BiPtCa4 (space group C2/c, No. 15) by ML-r2SCAN => phonon-limited resistivity at 300 K 63 μΩ cm
ReGaAl (space group I4mm) by ML-PBEsol => phonon-limited resistivity at 300 K 26.8 μΩ cm
Au5SrBa12 (space group Immm, No. 71) by ML-r2SCAN => phonon-limited resistivity at 300 K 118 μΩ cm
NiAlGe (space group F-43m) by ML-r2SCAN => phonon-limited resistivity at 300 K 6.3 μΩ cm
HoCuAl (space group P-62m) by ML-r2SCAN => phonon-limited resistivity at 300 K 32.3 μΩ cm
CuNaSb (space group F-43m, No. 216) by ML-PBEsol => phonon-limited resistivity at 300 K 11.2 μΩ cm
Zr2Pd5Pt5 (space group Pmmm) by ML-r2SCAN => phonon-limited resistivity at 300 K 19.2 μΩ cm
Ni2CaP2 (space group I4/mmm, No. 139) by ML-r2SCAN => phonon-limited resistivity at 300 K 15.8 μΩ cm
Ca2IrBa (space group Cmcm, No. 63) by ML-PBEsol + SOC => phonon-limited resistivity at 300 K 52 μΩ cm
MgAlB4 (space group P6/mmm) by ML-r2SCAN => phonon-limited resistivity at 300 K 5.2 μΩ cm
Sc2C (discandium carbide) (space group Pnma, No. 62) by ML-r2SCAN => phonon-limited resistivity at 300 K 64 μΩ cm
Ti8V2In3C5 (space group I4mm) by ML-r2SCAN => phonon-limited resistivity at 300 K 40.0 μΩ cm
CrTmB4 (space group Cm, No. 8) by ML-r2SCAN => phonon-limited resistivity at 300 K 47 μΩ cm
Cr2NbP (space group Cmcm, No. 63) by ML-PBEsol + SOC => phonon-limited resistivity at 300 K 68 μΩ cm
Ni14CrV (space group P4/mmm, No. 123) by ML-r2SCAN => phonon-limited resistivity at 300 K 19.9 μΩ cm
filled skutterudite Fe4YbP12 by ML-r2SCAN => phonon-limited resistivity at 300 K 138 μΩ cm
Cr2CoSe4 (space group P-1, No. 2) by ML-r2SCAN => phonon-limited resistivity at 300 K 104 μΩ cm
RhScSi (space group Pnma, No. 62) by ML-r2SCAN => phonon-limited resistivity at 300 K 50 μΩ cm
MgAu2Bi (space group P63/mmc) by ML-r2SCAN => phonon-limited resistivity at 300 K 24.6 μΩ cm
AlCuDy (space group P63/mmc, No. 194) by ML-r2SCAN => phonon-limited resistivity at 300 K 30.7 μΩ cm
Ga4AlTi16P3C8 (space group P-6m2, No. 187) by ML-r2SCAN => phonon-limited resistivity at 300 K 29.7 μΩ cm
Hf2CuSn5 (space group Cmcm) by ML-r2SCAN => phonon-limited resistivity at 300 K 36.9 μΩ cm
Y6ScMg5 (space group Immm) by ML-r2SCAN => phonon-limited resistivity at 300 K 79 μΩ cm
Y2InSe (space group Cmcm) by ML-PBEsol => phonon-limited resistivity at 300 K 46.1 μΩ cm